Machine-learned estimates follow: all values approximate what the named method would give, and none is a calculation or measurement. Some random noise has been added.

Here the energy of segregation (dopant at the optimal interface site minus dopant in the semiconductor) for the Be_Si substitutional defect at the interface of Si(001) with an overlayer of Sc0.8Y0.2O1.5 (remark: an idealized interface; a learned potential made the glass) is given by ML-estimated DFT (r2SCAN) as -1.21 eV.
We report the ML-estimated DFT (r2SCAN) interface segregation energy for one antimony atom in place of a host Si atom at the interface that SiGe(110) forms with Pt3Si (remark: an idealized interface) as -0.9 eV.
Turning to Nb on Si(001) with carbon at a site normally held by Si at the interface (remark: an idealized interface), the ML-estimated DFT (r2SCAN) segregation energy (best interface site versus semiconductor bulk, negative values favour pile-up) amounts to -0.6 eV.
For a system consisting of one phosphorus atom in place of a host Ge atom placed at the Er5Si3-on-Ge(001) interface (remark: an idealized interface), the ML-estimated DFT (r2SCAN) segregation energy (best interface site versus semiconductor bulk, negative values favour pile-up) is about -2.1 eV.
Q: What is the ML-estimated DFT (r2SCAN) segregation energy per atom (most stable interface position minus a position inside the semiconductor) for an extra vanadium atom between lattice sites at the boundary between Si(001) and a film of Ba0.8La0.2O1.1 (remark: an idealized interface; a learned potential made the glass)? A: about -0.68 eV.
The ML-estimated DFT (r2SCAN) interface segregation energy (lowest-energy interface site minus semiconductor bulk site) for oxygen at an interstitial site at the buried interface of La5Si3-covered Si(001) (remark: an idealized interface) is -1.6 eV.
For lithium at an interstitial site at the plane of contact between Sc0.8Y0.2O1.5 and Si(001) (remark: an idealized interface; a learned potential made the glass), ML-estimated DFT (r2SCAN) gives the interfacial segregation energy as -1.60 eV.
Within ML-estimated DFT (r2SCAN), the bulk-to-interface transfer energy (dopant energy at the best interface site minus that in the semiconductor) for a single germanium atom replacing Si at the interface that Si(111) forms with VGe2 (remark: an idealized interface) comes to about 0.3 eV.
Within ML-estimated DFT (r2SCAN), the interfacial segregation energy for a single zinc interstitial at the plane of contact between Ni5Ga3 and Si(001) (remark: an idealized interface) comes to about -1.7 eV.
